Approximate values from a learned model for known or invented materials

ML-r²SCAN run on crystalline HfZrN₂ electrode on HfO₂ (remark: a learned potential made the glass; this method failed a lab check) finished: metal gate effective work function = 4.18 eV
ML-r²SCAN run on aluminum oxide (Al₅O) (C2/c, no. 15) finished: estimated electronic band gap = 0.00 eV
ML-r²SCAN run on LaMo4Al2B4 (I-42m), (001) surface finished: work function φ = 2.97 eV
ML-r²SCAN run on Ta₆NbPd intermetallic (Cmmm, no. 65) finished: ħω_p = 4.99 eV
ML-r²SCAN run on Ag₃Bi electrode on ZrO₂ (remark: a learned potential made the glass; this method failed a lab check) finished: metal gate effective work function = 4.20 eV
ML-r²SCAN run on Co5Ge (P21/m) finished: intrinsic resistivity at 300 K = 18.5 μΩ cm
an ML model of a learned potential run on amorphous Si₁₁.₇La₁₀.₅Al₁₀.₁Mg₆.₆O₆₁ finished: mass density (ρ) = 3.89 g/cm³
ML-r²SCAN run on barium niobium nitride (BaNbN₃) (P1, no. 1) (remark: without LO-TO splitting) finished: highest phonon wavenumber at q = 0 (without LO–TO splitting) = 1125 cm⁻¹
ML-r²SCAN run on LiCaAlF₆ (LiCAF) (P2₁/c, no. 14), (1 1 1) facet finished: ionization energy = 8.70 eV
ML-HSE06 run on Mo₆CO₃N₂ (C2/m, no. 12) finished: estimated electronic band gap = 0.00 eV
ML-r²SCAN with HSE06's shift run on amorphous Pb₂₈.₄Ba₁₆.₁Bi₄.₄O₅₁.₁ (remark: a learned potential made the glass; this method failed a lab check) finished: estimated Tauc gap = 2.50 eV
ML-r²SCAN run on MgCu2 on Cd2SeTe(001) finished: interfacial energy γ = 0.06 J/m^2
ML-r²SCAN run on TaW₅ intermetallic (C2/m, no. 12) finished: B_0 = 302 GPa
ML-r²SCAN+rVV10 with HSE06 band edges run on Co (101̄0)–1L-SnSe interface (remark: this method failed a lab check) finished: n-type Schottky barrier height = 0.52 eV
ML-r²SCAN with HSE06's shift run on amorphous Si49Ca24B16Al11 oxynitride with 34% N (remark: a learned potential made the glass; this method failed a lab check) finished: estimated Tauc gap = 5.32 eV
ML-r²SCAN with HSE06 band edges run on SrSnO₃ (strontium stannate) (Pnma, no. 62), H at an interstitial site (remark: further charges may be stable) finished: (0/1+) thermodynamic transition level above the valence band edge = 3.53 eV
ML-r²SCAN+rVV10 run on rubidium cerium hafnium sulfide (Rb₃Ce₃HfS₈) (R3̄m, no. 166), temperature: 300 finished: isotope-pure κ_ph at T = 300 K, averaged over directions (BTE, r2SCAN) = 2.10 W/m-K
ML-HSE06 run on C12H19ErN2Te4S (Pc) (remark: 4f levels left out) finished: estimated electronic band gap = 2.42 eV
ML-r²SCAN+rVV10 with HSE06 band edges run on VS₂–1L-α-In₂Se₃ (tetrahedral In down) interface (remark: this method failed a lab check) finished: n-type Schottky barrier height = 1.28 eV
ML-HSE06 run on sodium silver platinum fluoride (Na₃Ag₂PtF₉) (C2/m, no. 12) finished: estimated electronic band gap = 3.51 eV
ML-r²SCAN run on WO₃ (tungsten trioxide) (P2₁/c, no. 14), neutral O-site vacancy, O-rich conditions finished: E_form = 3.80 eV
ML-r²SCAN run on Hf₂AlCu₁₀Ge₄C (P31m, no. 157) finished: estimated electronic band gap = 0.00 eV
ML-r²SCAN run on NiSb on H-terminated diamond(111) finished: interfacial energy γ = -0.27 J/m^2
ML-HSE06+D3 run on potassium lead cadmium selenide (K₂PbCdSe₄) (I4̄2m, no. 121) finished: estimated electronic band gap = 1.73 eV
ML-r²SCAN run on HfZr₆CdIn₂N₁₂ (P2/m, no. 10) finished: ε_∞ = 9.0
ML-r²SCAN+rVV10 with HSE06 band edges run on film of NdRhO₃ (001) on SiO₂ (001) (I4̄2d) (remark: 4f levels left out) finished: valence band step from SiO₂ to NdRhO₃ = 2.99 eV
ML-r²SCAN+rVV10 run on amorphous La₂₁.₄Al₁₂.₂Ta₄.₆O₆₁.₈ (remark: a learned potential made the glass) finished: modulus of elasticity in tension = 91 GPa
an ML model of a dielectric-dependent hybrid with spin–orbit coupling run on LaGaO₃/AgNbO₃ grown on SrSn₀.₅Ti₀.₅O₃(001) (remark: this method failed a lab check) finished: valence band step from AgNbO₃ to LaGaO₃ = -0.89 eV
ML-r²SCAN+rVV10 run on amorphous Hf₂₂.₇Zr₇.₇Na₇.₃Y₂.₈O₄₁N₁₈.₄ (remark: a learned potential made the glass) finished: E_form = -2.92 eV/atom
ML-r²SCAN with HSE06 band edges run on ScGe deposited on AlN (0001) (remark: this method failed a lab check) finished: n-type Schottky barrier height = 2.25 eV
ML-r²SCAN run on Mg₇Ag₂ intermetallic (C2/m, no. 12), neutral Mg-site vacancy, Mg-rich conditions finished: E_form = 0.63 eV
ML-HSE06 run on barium calcium hafnium oxide (BaCaHf₂O₆) (I4̄2m, no. 121), (1 0 1) facet, from the bulk band edges finished: ionization energy = 6.56 eV